Machine-learning estimates, not calculations

compound  space group  system  theory  fixed-charge binding energy (q = +2) [eV]
Si2N2O  Cmc21  Sr on the Si site paired with a Cl_i interstitial  ML-estimated HSE06  1.01